{"formula": "Fe5NaO8", "sg": "#212", "xc": "ML-r²SCAN+U and HSE06", "static dielectric constant": 17.0}
{"formula": "CuLiNa2O2", "sg": "#136", "xc": "ML-r2SCAN", "static dielectric constant": 7.6}